Machine-learning estimates, not calculations

{"formula": "4H-SiC", "case": "Re(Si)–Be(Si) center", "xc": "estimated HSE", "binding energy (positive if they attract) (Be_Si(-2) + Re_Si(0) → Be_Si–Re_Si(-2)) [eV]": 0.4}
{"formula": "WSe2", "sg": "P63/mmc", "case": "Fe migration by the interstitial mechanism, bulk 2H, charge +2", "xc": "ML-estimated r²SCAN", "migration barrier [eV]": 0.98}
{"formula": "beta-Si3N4", "case": "C(i)–Lu(Si) center", "xc": "estimated HSE", "remark": "shallow levels aren't counted", "transition level above valence band (+1/0) [eV]": 1.68}
{"formula": "2H-AlN", "case": "H(i)–La(Al) center", "xc": "ML-estimated HSE", "binding energy (positive if they attract) (La_Al(0) + H_i(-1) → La_Al–H_i(-1)) [eV]": 0.34}
{"formula": "cubic BAs", "case": "Y(B)–Cd(B) center", "xc": "surrogate HSE", "binding energy (positive if they attract) (between neutral defects) [eV]": 0.14}
{"formula": "wurtzite GaN", "sg": "P63mc", "case": "vacancy of Ga next to interstitial Cu", "xc": "ML-estimated HSE", "binding energy (positive if they attract) (v_Ga(+1) + Cu_i(+1) → v_Ga–Cu_i(+2)) [eV]": 2.03}
{"formula": "zircon (ZrSiO4)", "case": "Ti(Si)–P(O) center", "xc": "ML-estimated HSE", "remark": "shallow levels aren't counted", "transition level above valence band (+3/+1) [eV]": 2.35}
{"formula": "cubic diamond (C)", "case": "Cu(i)–Sn(C) center", "xc": "surrogate HSE", "binding energy (positive if they attract) (Sn_C(0) + Cu_i(0) → Sn_C–Cu_i(0)) [eV]": 0.05}
{"formula": "diamond-cubic Ge", "case": "substitutional vanadium impurity paired with a substitutional tin impurity", "xc": "ML-HSE", "binding energy (positive if they attract) (Fermi level at mid-gap) [eV]": 0.17}
{"formula": "zinc blende AlAs", "case": "diffusion of arsenic-site phosphorus via arsenic vacancies, -1 charge state", "xc": "ML-r²SCAN", "migration barrier [eV]": 2.51}
{"formula": "sphalerite ZnTe", "case": "Te(i)–Ni(i) center", "xc": "ML-predicted HSE", "binding energy (positive if they attract) (between neutral defects) [eV]": 0.36}
{"formula": "m-HfO2", "case": "Sc(Hf)–As(Hf) center", "xc": "ML-predicted HSE", "binding energy (positive if they attract) (As_Hf(+1) + Sc_Hf(0) → As_Hf–Sc_Hf(+1)) [eV]": 0.31}